Sr7LaMg6Ir3 (No. 11) by ML-r2SCAN => estimated bandgap energy 0.00 eV
Sr2YTaO6 (No. 225) by ML-r2SCAN => total (electronic + ionic) dielectric constant 50.7
Fm-3m SrTe(100) on I4/mmm Bi2O2Se(101) by ML-r²SCAN+rVV10 (remark: this method failed a lab check) => W_sep 0.52 J/m2
FeAg8 (No. 139), (411) facet by ML-r2SCAN => specific surface energy 1.05 J/m2